Within ML-r²SCAN with HSE06 band edges, a N_Si center in Ca3SiO (space group Imma) (at the defect's most favorable μ limit) (remark: further charges may be stable) is found to have a defect formation energy E^f for a mid-gap Fermi level of 2.5 eV. An O_Br center in K2NaErBr6 (space group Fm-3m) (at the defect's most favorable μ limit) was studied in ML-r²SCAN+rVV10 with HSE06 band edges (remark: further charges may be stable), where its defect formation energy E^f for a mid-gap Fermi level equals 1.3 eV. Sc on Mg's site in MgHg2S3 (space group Imm2) was studied in an ML model of the study of a defect (r²SCAN+rVV10, against HSE06's band edges) (remark: further charges may be stable), where its ΔHf of the defect at EF = E_VBM + Eg/2 in its most favorable growth limit equals 0.0 eV. An Al_Mg center in magnesium telluride (MgTe) (space group P6_3/mmc) was studied in an ML model of the study of a defect (r²SCAN+rVV10, against HSE06's band edges) (remark: further charges may be stable), where its ΔHf of the defect at EF = E_VBM + Eg/2 in its most favorable growth limit equals 0.4 eV. Within ML-r²SCAN with HSE06 band edges, Fe on In's site in BaIn2O4 (space group P21/m) (in the growth that favours it most) (remark: further charges may be stable) is found to have a defect formation energy E^f for a mid-gap Fermi level of 0.4 eV. An O_Y center in Y3Au3Bi4 (space group I-43d) (at the defect's most favorable μ limit) was studied in ML-r²SCAN+rVV10 with HSE06 band edges (remark: further charges may be stable), where its defect formation energy E^f for a mid-gap Fermi level equals 3.6 eV. Within ML-r²SCAN with HSE06 band edges, a Zr_Sr center in SrZr4(PO4)6 (space group R-3) (at the defect's most favorable μ limit) (remark: further charges may be stable) is found to have a defect formation energy E^f for a mid-gap Fermi level of 2.4 eV. A Mg_Sc center in BiScS3 (space group P2_1/m) (at the defect's most favorable μ limit) was studied in ML-r²SCAN+rVV10 with HSE06 band edges (remark: further charges may be stable), where its defect formation energy E^f for a mid-gap Fermi level equals 0.1 eV. Within ML-r²SCAN with HSE06 band edges, In on P's site in Sr3In2P4 (space group C2/c) (in the growth that favours it most) (remark: further charges may be stable) is found to have a defect formation energy E^f for a mid-gap Fermi level of 2.2 eV. A Li_Zn center in zinc monoselenide (ZnSe) (space group P3_221) was studied in an ML model of the study of a defect (r²SCAN+rVV10, against HSE06's band edges, with one trapped carrier's self-interaction removed) (remark: further charges may be stable), where its ΔHf of the defect at EF = E_VBM + Eg/2 in its most favorable growth limit equals -0.1 eV. Within ML-r²SCAN with HSE06 band edges, Cl on S's site in Sm3(BO3)S3 (space group P-1) (in the growth that favours it most) (remark: further charges may be stable) is found to have a defect formation energy E^f for a mid-gap Fermi level of -0.5 eV. A Sn_As center in Ba3Si2As4 (space group C2/c) (at the defect's most favorable μ limit) was studied in ML-r²SCAN+rVV10 with HSE06 band edges (remark: further charges may be stable), where its defect formation energy E^f for a mid-gap Fermi level equals 1.5 eV. Vanadium substituting for hafnium in Hf2(CN2)N2 (space group P-3m1) was studied in an ML model of the study of a defect (r²SCAN, against HSE06's band edges) (remark: further charges may be stable), where its ΔHf of the defect at EF = E_VBM + Eg/2 in its most favorable growth limit equals 1.4 eV. A H_i center in Y3AsSe3 (space group Pm-3m) was studied in an ML model of the study of a defect (r²SCAN, against HSE06's band edges) (remark: further charges may be stable), where its ΔHf of the defect at EF = E_VBM + Eg/2 in its most favorable growth limit equals 0.9 eV. A Cd_Ga center in ZnGa3ON3 (space group P1) was studied in an ML model of the study of a defect (r²SCAN, against HSE06's band edges) (remark: further charges may be stable), where its ΔHf of the defect at EF = E_VBM + Eg/2 in its most favorable growth limit equals 3.0 eV. Ca on Nd's site in BaNd2Ir2H12Te (space group C2/m) was studied in an ML model of the study of a defect (r²SCAN, against HSE06's band edges) (remark: further charges may be stable), where its ΔHf of the defect at EF = E_VBM + Eg/2 in its most favorable growth limit equals 1.0 eV. An I_S center in CsYS2 (space group R-3m) was studied in an ML model of the study of a defect (r²SCAN+rVV10, against HSE06's band edges) (remark: further charges may be stable), where its ΔHf of the defect at EF = E_VBM + Eg/2 in its most favorable growth limit equals 0.2 eV. F on O's site in LiC2O2 (space group C2/m) (in the growth that favours it most) was studied in ML-r²SCAN with HSE06 band edges (remark: further charges may be stable), where its defect formation energy E^f for a mid-gap Fermi level equals 2.8 eV. Within an ML model of the study of a defect (r²SCAN+rVV10, against HSE06's band edges), a Sn_Sb center in BiSbO3 (space group P2_1/c) (remark: further charges may be stable) is found to have a ΔHf of the defect at EF = E_VBM + Eg/2 in its most favorable growth limit of 1.2 eV. Within an ML model of the study of a defect (r²SCAN, against HSE06's band edges), an As_O center in ordered Hg0.25Zn0.75O (space group Pmn2_1) (remark: further charges may be stable) is found to have a ΔHf of the defect at EF = E_VBM + Eg/2 in its most favorable growth limit of 4.5 eV. A Co_Zr center in zirconium(IV) silicate (ZrSiO4) (space group I4_1/amd) (at the defect's most favorable μ limit) was studied in ML-r²SCAN with HSE06 band edges (remark: further charges may be stable), where its defect formation energy E^f for a mid-gap Fermi level equals 1.9 eV. Within ML-r²SCAN with HSE06 band edges, interstitial Br in Sr8Ca7HgO16 (space group Fmmm) (in the growth that favours it most) (remark: further charges may be stable) is found to have a defect formation energy E^f for a mid-gap Fermi level of 5.3 eV. Within an ML model of the study of a defect (r²SCAN, against HSE06's band edges), a Mg_Cu center in Cu2ZnSiTeSe3 (space group Cm) (remark: further charges may be stable) is found to have a ΔHf of the defect at EF = E_VBM + Eg/2 in its most favorable growth limit of 1.0 eV. A N_In center in Bi3InO6 (space group R-3) (at the defect's most favorable μ limit) was studied in ML-r²SCAN with HSE06 band edges (remark: further charges may be stable), where its defect formation energy E^f for a mid-gap Fermi level equals 3.2 eV.